To the reader: each result here is what a machine-learned model estimates the named functional would give, not a calculation or measurement. Some random noise has been added.

Next is the nearest-neighbour pair of the Si_W substitutional defect and an extra Pd atom on the monolayer in monolayer WSe2, where surrogate HSE06 puts the pair binding energy (energy of the isolated neutral defects minus that of the neutral pair) at 2.52 eV.
For the neutral-pair binding energy (positive when the pair is more stable than its separate neutral parts) for the nearest-neighbour pair of the Ag interstitial and one Na atom in an interstitial position in 3C-SiC, the surrogate HSE06 value is 2.5 eV.
[surrogate HSE06] The neutral-pair binding energy for As occupying one Ti site immediately neighbouring Br occupying one O site in rutile TiO2 is about 0.6 eV.
The value we adopt for the surrogate r2SCAN solute segregation energy (energy with the dopant at its preferred interface site less that with it in the semiconductor) of the Ga_Si substitutional defect placed at the LaZn4-on-Si(001) interface (remark: an idealized interface) is about -1.1 eV.
The interstitial-to-cluster binding energy that surrogate HSE06 assigns to the defect in germanium made by adding the Mo_i defect to a vacancy whose nearest neighbours include three Zn (remark: all defects neutral) is 2.0 eV.
For a system consisting of CrB-type TaB(101) coated with Au(001), with 10.2 atoms/nm² of F at the boundary (remark: not checked against measurements), the surrogate r2SCAN interfacial work of separation (both surfaces relaxed, impurity retained by the one that binds it more strongly) is 0.1 J/m2.
Applied to a defect pair in Si2N2O (Cmc21) with an extra Pt atom between lattice sites next to the Sn-on-Si substitution, surrogate HSE06 gives the neutral binding energy (referenced to the two isolated neutral defects, positive if pairing is favoured) as 1.2 eV.
We report the surrogate r2SCAN energy of segregation (dopant at the optimal interface site minus dopant in the semiconductor) for the Se_Si substitutional defect at the Si(111) face beneath a layer of IrGa (remark: an idealized interface) as -1.6 eV.
The surrogate HSE06 value of the neutral complex binding energy for interstitial N adjacent to the Be-on-Hf substitution in Hf0.5Zr0.5O2 in hafnia's polar orthorhombic form, with Hf and Zr in alternate (001) planes is 3.1 eV.
